Calculated results with some random noise added

{"formula": "baddeleyite-type hafnium dioxide", "case": "Si–La complex (Si_Hf–La_Hf)", "xc": "approximate DFT-HSE06", "pair binding energy (neutral pair from neutral constituents, positive = bound) [eV]": 1.38}